Surrogate-model predictions

With ML-r2SCAN+rVV10, we obtain for the KBr(110) (rock salt structure)/Pb(001) interface (remark: this method failed a lab check: a work of adhesion's change between two substrates) a work of interfacial separation per unit area of 0.29 J/m^2. Calculations on Ru(0001) on LaPb3(100) with ML-r2SCAN+rVV10 yield an interface separation energy of 2.85 J/m^2.